Machine-learning estimates, not calculations

Formula & Functional & Ideal work of separation (W_sep) [J/m²] \\
\hline
Pm-3n V3Sb (110) on a Fm-3m Co2MnGe (110) substrate & ML-estimated r²SCAN+rVV10 & 5.12 \\